Estimates from a network trained on simulations for known or invented materials (not calculations).

Mg3ZnSn4As4P4 in P-1, zinc vacancy defect; ML-HSE06 (remark: further charges may be stable); (+/0) level's depth below the conduction band minimum 0.92 eV
CdZnSe2 in Cm, Sn on Cd's site; ML-r2SCAN+rVV10 with HSE06 band edges (remark: further charges may be stable); (+/0) level's depth below the conduction band minimum 0.48 eV
Sr2C2S in R-3m, strontium interstitial; ML-HSE06 (remark: further charges may be stable); (+/0) level's depth below the conduction band minimum 0.21 eV
HfS3 in P2_1/m, chlorine replacing sulfur; ML-r2SCAN+rVV10 with HSE06 band edges (remark: further charges may be stable); (+/0) level's depth below the conduction band minimum 0.07 eV
Mn7Cu14Si8Se9S21 in Cm, As on Cu's site; ML-r2SCAN with HSE06 band edges (remark: further charges may be stable); (+/0) level's depth below the conduction band minimum 1.13 eV
chalcopyrite BeGeN2, beryllium vacancy defect; ML-r2SCAN with HSE06 band edges (remark: further charges may be stable); (+/0) level's depth below the conduction band minimum 3.55 eV
NiS in F-43m, oxygen replacing sulfur; ML-DD-RSH-CAM (remark: further charges may be stable); (+/0) level's depth below the conduction band minimum 1.17 eV
CsTa3InSeBr10 in P2_1/c, selenium vacancy defect; ML-r2SCAN+rVV10 with HSE06 band edges (remark: further charges may be stable); (+/0) level's depth below the conduction band minimum 1.03 eV
LaNbO4 in C2/c, nitrogen replacing oxygen; ML-HSE06 (remark: further charges may be stable); (+/0) level's depth below the conduction band minimum 3.43 eV
AgLiZnSnTe4 in I-4, antisite zinc on the lithium sublattice; ML-r2SCAN+rVV10 with HSE06 band edges (remark: further charges may be stable); (+/0) level's depth below the conduction band minimum 0.03 eV
CuGa3As2Te2 in P-4m2, magnesium replacing copper; ML-HSE06 (remark: further charges may be stable); (+/0) level's depth below the conduction band minimum 0.01 eV
Sr2Sn in Pnma, nitrogen replacing tin; ML-r2SCAN with HSE06 band edges (remark: further charges may be stable); (+/0) level's depth below the conduction band minimum 0.22 eV
Pb2ThO2(SeO3)2Cl in P21, Cl on O's site; ML-DD-RSH-CAM (remark: further charges may be stable); (+/0) level's depth below the conduction band minimum 2.87 eV
ordered Hg0.25Cd0.75S in P-43m, hydrogen in an interstitial position; ML-r2SCAN+rVV10 with HSE06 band edges (remark: further charges may be stable); (+/0) level's depth below the conduction band minimum 0.00 eV
AlNbO4 in C2/m, niobium interstitial; ML-DD-RSH-CAM (remark: further charges may be stable); (+/0) level's depth below the conduction band minimum 1.50 eV
Nb3SeBr7 in P3m1, bromine vacancy defect; ML-HSE06 (remark: further charges may be stable); (+/0) level's depth below the conduction band minimum 0.86 eV